Surrogate-model predictions for known or invented materials (not first-principles results):

According to ML-r2SCAN with HSE06 band edges, chromium incorporated on the tantalum sublattice (CrTa) in Ta9PO25 (space group I-4) (remark: further charges may be stable) has a transition level above valence band (0/-1) of 1.92 eV. According to ML-DFT-HSE06, iron incorporated on the tantalum sublattice (FeTa) in TaLaO4 (space group P21/c) (remark: further charges may be stable) has a transition level above valence band (0/-1) of 1.11 eV. According to ML-r2SCAN with HSE06 band edges, phosphorus incorporated on the sulfur sublattice (PS) in Al2BiS4 (space group P4/nnc) (remark: further charges may be stable) has a transition level above valence band (0/-1) of 1.06 eV. According to ML-DFT-HSE06, niobium incorporated on the uranium sublattice (NbU) in ULa2Ba3As6 (space group C2/m) (remark: further charges may be stable) has a transition level above valence band (0/-1) of 0.58 eV.